ML-HSE06 + spin-orbit coupling predicts that the interface of GaAsP (P fraction 0.0625) with GaAsP (P fraction 0.3125), (001) orientation, at the in-plane lattice constant of GaAs (remark: this method failed a lab check) has a hole barrier from the first layer into the second of 0.1 eV.
ML-HSE06 + spin-orbit coupling gives the interface of In0.25Ga0.75As0.625Sb0.375 with Al0.8125Ga0.1875As0.875Sb0.125, (001) orientation, at the in-plane lattice constant of GaP (remark: this method failed a lab check) a hole barrier from the first layer into the second of 0.9 eV.
ML-HSE06 + spin-orbit coupling predicts that AlAs0.4375Sb0.5625/Zn0.3125Mg0.6875Se on Al0.4375Ga0.5625As0.5625Sb0.4375(110) (remark: this method failed a lab check) has a hole barrier from the first layer into the second of 1.9 eV.
ML-HSE06 + spin-orbit coupling predicts that the interface of GaAsSb (Sb fraction 0.8125) with AlP, (001) orientation, at the in-plane lattice constant of AlAs0.625P0.375 (remark: this method failed a lab check) has a hole barrier from the first layer into the second of 2.0 eV.
ML-HSE06 + spin-orbit coupling predicts that the interface of InGaAs (In fraction 0.3125) with InAsP (P fraction 0.375), (001) orientation, at the in-plane lattice constant of InP (remark: this method failed a lab check) has a hole barrier from the first layer into the second of 0.1 eV.
ML-HSE06 + spin-orbit coupling gives the interface of SiGe (Ge fraction 0.90625) with SiGe (Ge fraction 0.21875), (110) orientation, at the in-plane lattice constant of GaAs (remark: this method failed a lab check) a hole barrier from the first layer into the second of 0.4 eV.
ML-HSE06 + spin-orbit coupling predicts that In0.875Al0.125P/GaAs0.125Sb0.875 on InP(001) (remark: this method failed a lab check) has a hole barrier from the first layer into the second of -1.2 eV.
ML-HSE06 + spin-orbit coupling predicts that the interface of AlAsP (P fraction 0.5) with Al0.3125Ga0.6875As0.8125Sb0.1875, (110) orientation, at the in-plane lattice constant of GaAs (remark: this method failed a lab check) has a hole barrier from the first layer into the second of -0.9 eV.
ML-HSE06 + spin-orbit coupling gives the interface of GaAsSb (Sb fraction 0.3125) with AlAs, (001) orientation, at the in-plane lattice constant of InP (remark: this method failed a lab check) a hole barrier from the first layer into the second of 0.8 eV.
ML-HSE06 + spin-orbit coupling predicts that Al0.25Ga0.75Sb/In0.625Al0.375As0.75Sb0.25 on In0.25Al0.75Sb(001) (remark: this method failed a lab check) has a hole barrier from the first layer into the second of 0.3 eV.
ML-HSE06 + spin-orbit coupling predicts that Al0.875Ga0.125As/Cd0.375Mg0.625S0.625Se0.125Te0.25 on Ge(110) (remark: this method failed a lab check) has a hole barrier from the first layer into the second of 0.6 eV.
ML-HSE06 + spin-orbit coupling gives the interface of Si with Si0.875Ge0.09375Sn0.03125, (001) orientation, at the in-plane lattice constant of Si (remark: this method failed a lab check) a hole barrier from the first layer into the second of -0.2 eV.
ML-HSE06 + spin-orbit coupling predicts that the interface of InAlP (In fraction 0.875) with Zn0.5625Mg0.4375S0.625Se0.375, (001) orientation, at the in-plane lattice constant of Zn0.9375Cd0.0625S (remark: this method failed a lab check) has a hole barrier from the first layer into the second of 1.3 eV.
ML-HSE06 + spin-orbit coupling gives the interface of ZnO with In0.0625Al0.375Ga0.5625N, (0001) orientation, at the in-plane lattice constant of GaN (remark: this method failed a lab check) a hole barrier from the first layer into the second of 0.3 eV.
ML-HSE06 + spin-orbit coupling predicts that the interface of ZnCdSe (Zn fraction 0.4375) with AlGaAs (Al fraction 0.4375), (001) orientation, at the in-plane lattice constant of InP (remark: this method failed a lab check) has a hole barrier from the first layer into the second of -0.8 eV.
ML-HSE06 + spin-orbit coupling gives In0.125Al0.875N/Mg0.0625Zn0.9375O on GaN(0001) (remark: this method failed a lab check) a hole barrier from the first layer into the second of -0.5 eV.